Predictions of a model fitted to DFT for known or invented materials (not simulated directly).

Calculations on the (0001) surface of CeNi4Zn (space group P-6m2) with ML-r²SCAN+rVV10 yield a workfunction of 4.18 eV.